Approximate values from a learned model for known or invented materials

Calculations on tetragonal MnCoNbO6 [P4_2nm, No. 102] with ML-r²SCAN+U (remark: without LO-TO splitting) yield a highest optical phonon frequency at Γ of 827 1/cm. With ML-DFT (r2SCAN), we obtain for HfSn2O6 [Cmmm] (remark: without LO-TO splitting) a highest optical phonon frequency at Γ of 774 1/cm. Calculations on Nd2ZnSiO6 [P21/c] with ML-PBEsol+U (remark: without LO-TO splitting) yield a highest optical phonon frequency at Γ of 740 1/cm. Calculations on triclinic CaMgRuO6 [P-1, No. 2] with ML-PBEsol+U (remark: without LO-TO splitting) yield a highest optical phonon frequency at Γ of 792 1/cm. With ML-PBEsol+U, we obtain for triclinic CaCo4F10 [P1, No. 1] (remark: without LO-TO splitting) a highest optical phonon frequency at Γ of 469 1/cm. With ML-DFT (r2SCAN), we obtain for orthorhombic NbTc3 [Pmmn, No. 59] (remark: without LO-TO splitting) a highest optical phonon frequency at Γ of 243 1/cm. Calculations on cubic Mn3Ge [Pm-3m, No. 221] with ML-DFT (r2SCAN) (remark: without LO-TO splitting) yield a highest optical phonon frequency at Γ of 267 1/cm. Calculations on monoclinic In2PtO5 [C2/c, No. 15] with ML-hybrid DFT (HSE06) (remark: without LO-TO splitting) yield a highest optical phonon frequency at Γ of 723 1/cm. Calculations on monoclinic LaHgS3 [P2_1/c, No. 14] with ML-r²SCANh (remark: without LO-TO splitting) yield a highest optical phonon frequency at Γ of 440 1/cm. With ML-r²SCAN+rVV10, we obtain for trigonal YScTe2 [P-3m1, No. 164] (remark: without LO-TO splitting) a highest optical phonon frequency at Γ of 217 1/cm. With ML-r²SCANh, we obtain for orthorhombic Ba5Ra5Ta4Se20 [Cmc2_1, No. 36] (remark: without LO-TO splitting) a highest optical phonon frequency at Γ of 294 1/cm. With ML-DFT (r2SCAN), we obtain for monoclinic PdMo2O8 [C2/c, No. 15] (remark: without LO-TO splitting) a highest optical phonon frequency at Γ of 963 1/cm. Calculations on triclinic KSnF3 [P-1, No. 2] with ML-DFT (r2SCAN) (remark: without LO-TO splitting) yield a highest optical phonon frequency at Γ of 461 1/cm. Calculations on monoclinic Al3BMo2O12 [P2_1/c, No. 14] with ML-r²SCAN+U (remark: without LO-TO splitting) yield a highest optical phonon frequency at Γ of 1181 1/cm. Calculations on CaScFeMoO6 [Cmme] with ML-r²SCAN+U (remark: without LO-TO splitting) yield a highest optical phonon frequency at Γ of 762 1/cm. With ML-r²SCAN+rVV10, we obtain for triclinic Sr4ZnCu3Te8 [P-1, No. 2] (remark: without LO-TO splitting) a highest optical phonon frequency at Γ of 207 1/cm.